Estimated by a model fitted to DFT

* rhombohedral LaAlO3 (R-3c), 1NN complex of one F atom in an interstitial position with W occupying one La site: ML-predicted HSE06 binding energy of the complex formed via W_La(+3) + F_i(-1) → W_La–F_i(+2) 1.01 eV
* HfZrO4 (Pc), beryllium at a hafnium site next to an extra, interstitial oxygen atom, an ordered alloy: ML-predicted HSE06 (remark: shallow levels aren't counted) ε(0/-2) above the valence band maximum 1.81 eV
* AlN, Mo_Al with a neighbouring V_Al with charge 0, wurtzite: ML-estimated HSE06 migration enthalpy 3.16 eV
* monoclinic HfO2, single Ca atom replacing Hf and one Si atom in place of a host O atom on neighbouring sites: estimated HSE06 binding energy with pair and constituents neutral 5.15 eV
* zinc-blende GaAs (F-43m), Nb at a site normally held by Ga directly beside As occupying one Ga site: surrogate HSE06 binding energy associated with As_Ga(+1) + Nb_Ga(0) → As_Ga–Nb_Ga(+1) 0.27 eV
* CdTe (F-43m), Hf substituting Cd and migrating via a Cd vacancy in the 0 charge state, zinc-blende: surrogate r2SCAN long-range migration barrier 1.37 eV
* α-quartz SiO2 (P3221), substitutional Sb on the Si site in the first coordination shell of substitutional C on the Si site: estimated HSE06 (remark: shallow levels aren't counted) thermodynamic +1/-1 level above the valence band 4.32 eV
* diamond (C), B in place of one C atom paired with substitutional Bi on the C sublattice: ML-HSE06 reaction energy gain for B_C(-1) + Bi_C(+1) → B_C–Bi_C(0) 1.38 eV
* 3C-SiC, Si-site Fe with an adjacent Si vacancy carrying total charge +3: ML-HSE06 long-range migration barrier 6.11 eV
* orthorhombic Si2N2O, nearest-neighbour pair of the Li_Si substitutional defect and a single La atom replacing Si: estimated HSE06 binding energy of the -3 complex -0.21 eV
* β-Si3N4 (P63/m), nearest-neighbour configuration of interstitial Mn and Mn occupying one Si site: ML-estimated HSE06 binding energy (positive if they attract) (Mn_Si(0) + Mn_i(+1) → Mn_Si–Mn_i(+1)) 2.25 eV
* monoclinic Ga2O3, single Ca atom replacing Ga paired with interstitial Na at nearest-neighbour distance: ML-predicted HSE06 (remark: shallow levels aren't counted) energy of the +1/0 transition above the valence band top 0.5 eV
* fluorite CeO2, Ag_Ce-Zr_Ce pair: surrogate HSE06 (remark: shallow levels aren't counted) -2/-3 level below the conduction band minimum 1.96 eV
* zinc-blende GaSb, Ga_Sb substitution paired with La at a Ga site: surrogate HSE06 (remark: shallow levels aren't counted) ε(-1/-2) referenced to the valence band edge 0.37 eV
* rutile SnO2 (P42/mnm), complex of one Al atom in place of a host Sn atom and one F atom in an interstitial position at nearest-neighbour separation: ML-HSE06 complex binding energy for total charge -1 0.59 eV
* tetragonal GeO2, substitutional Be on the Ge sublattice next to P at an O site: surrogate HSE06 binding energy of the complex formed via Be_Ge(0) + P_O(+5) → Be_Ge–P_O(+5) 5.28 eV
* zinc-blende InP, complex of beryllium replacing an indium atom and substitutional tellurium on the phosphorus sublattice: ML-HSE06 binding energy when E_F lies at mid-gap 0.64 eV
* GaN (P63mc), migration of interstitial ruthenium, wurtzite, charge 0: ML-r2SCAN rate-limiting migration barrier 1.28 eV
* rutile (TiO2), Mg on Ti's site next to interstitial Cl: ML-estimated HSE06 (remark: shallow levels aren't counted) position of the -1/-2 level above the VBM 2.18 eV
* bulk 2H-WSe2, Be_i(+2): ML-HSE06 rate-limiting migration barrier 0.84 eV
* Si, pair made of a substitutional tellurium dopant and an interstitial vanadium atom: ML-estimated hybrid DFT (HSE06) binding energy (positive if they attract) (between neutral defects) 0.98 eV
* ZnO (P63mc), Fe on Zn moving with a neighbouring V_Zn, q = -1, wurtzite: surrogate r2SCAN diffusion barrier 1.16 eV
* θ-Al2O3, magnesium at an aluminum site next to interstitial fluorine: ML-predicted HSE06 (remark: shallow levels aren't counted) position of the -1/-2 level above the VBM 2.23 eV
* SiGe, ordered as zinc blende (the real alloy is random), Si vacancy beside a Ge_Si substitution: ML-HSE06 energy gain upon Ge_Si(0) + v_Si(-1) → Ge_Si–v_Si(-1) 0.15 eV